Estimates for ideal, clean interfaces

Compound, Functional, Work of separation [J/m^2]
Co2Al9 (001) on top of Ca (100), estimated r²SCAN+rVV10, 1.9